* monoclinic Mg₂V₆Zn₅Cr₃Ga₇ (space group P2₁/c): ML-DFT (r2SCAN) interband ε2 (5 eV) 10.3
* cubic Sr₂YIrN (space group F4̄3m): ML-r2SCAN+rVV10 interband ε2 (5 eV) 4.58
* YPt2Ge (space group Pmmn): ML-DFT (r2SCAN) interband ε2 (5 eV) 9.0
* rhombohedral Co₃SnSi (space group R3̄m): ML-DFT (r2SCAN) interband ε2 (5 eV) 10.3
* tetragonal Sr₂Zn₄GaAl₃ (space group P4̄m2): ML-DFT (r2SCAN) interband ε2 (5 eV) 4.53
* trigonal Al₄CSb₂N (space group P3̄m1): ML-DFT (r2SCAN) interband ε2 (5 eV) 9.7
* YPd2PSb (space group P4/nmm): ML-DFT (r2SCAN) interband ε2 (5 eV) 7.19
* orthorhombic Ag₂Au₃ (space group Fdd2): ML-DFT (r2SCAN) interband ε2 (5 eV) 4.25
* tetragonal Au₃In₂Ca₂ (space group I4̄m2): ML-r2SCAN+rVV10 interband ε2 (5 eV) 4.83
* hexagonal Y₁₀RuAl₃ (space group P6₃/mmc): ML-DFT (r2SCAN) interband ε2 (5 eV) 5.53
* tetragonal Sr₆Tl₂B₃Pd₂₈ (space group P4/mmm): ML-DFT (r2SCAN) interband ε2 (5 eV) 6.11
* rhombohedral La₄Al₂Zn₅Ge₆ (space group R32): ML-DFT (r2SCAN) interband ε2 (5 eV) 8.7